Estimates, from a fitted model

compound | ML-estimated bulk modulus [GPa]
K2Ca(SiO3)2 (R-3m): 73
La<sub>3</sub>Fe<sub>2</sub>O<sub>7</sub>: 138
KHgP: 33.1
MgSe<sub>2</sub>: 58
ZrTa<sub>2</sub>: 143
Ni<sub>2</sub>Mo<sub>3</sub>C<sub>0.63</sub>N<sub>0.37</sub>: 333
FeIrPb<sub>2</sub>O<sub>6</sub>: 155
Ba<sub>2</sub>Y<sub>0.9</sub>Bi<sub>0.1</sub>Cu<sub>3</sub>O<sub>6.85</sub>: 110
Zr<sub>2.07</sub>Ni<sub>2</sub>Sn<sub>0.93</sub>: 148
SnC<sub>2</sub>O<sub>6</sub>: 43.7
KFe<sub>3</sub>: 44.8
SrC0.25Te0.75CrO6: 78
Na<sub>5</sub>H<sub>13</sub>Ge<sub>4</sub>O<sub>16</sub>N<sub>2</sub>: 38.4
NbSi (I4<sub>1</sub>md): 197
LiNiS<sub>2</sub>: 52
NbAl<sub>2</sub>: 141
CaSm<sub>2</sub>Ga<sub>2</sub>O<sub>7</sub>: 153
Bi<sub>2</sub>Ce<sub>6</sub>Pd: 43.0
LiCoSbO<sub>4</sub>: 123
ZrCu<sub>2</sub>: 123
Ti<sub>3</sub>Si<sub>0.43</sub>Ge<sub>0.57</sub>C<sub>2</sub>: 173
Pd<sub>3</sub>Ca: 122
InClN: 44.7
F6SiSr: 52